A fitted model's guesses for possibly hypothetical materials

potassium gallium germanide K4Ga4Ge19 (P-43n, cubic), (110) surface / ML-DFT (r2SCAN) / IP: 3.93 eV
BaSnSiSe4 (P21/m, monoclinic), (010) surface / ML-DFT (r2SCAN) / IP: 5.50 eV
Cr2SeSBr2 (Pmm2, orthorhombic), (010) surface / ML-r²SCAN+rVV10 / IP: 6.11 eV
neodymium molybdenum nitride NdMoN3 (C2/c, monoclinic), (110) surface / ML-r²SCAN+rVV10 (remark: 4f levels left out) / IP: 5.09 eV
Tl2NiSiO4 (Pmn21), (010) surface / ML-DFT (r2SCAN) / IP: 4.68 eV
barium niobium oxide Ba3Nb2O8 (R-3m, rhombohedral), (10-11) surface / ML-r²SCAN+rVV10 / IP: 4.89 eV
Na11ThBiNb3O16 (Cm, monoclinic), (010) surface / ML-DFT (r2SCAN) / IP: 2.95 eV
lanthanum tin sulfide La2SnS5 (Pbam, orthorhombic), (010) surface / ML-DFT (r2SCAN) / IP: 5.40 eV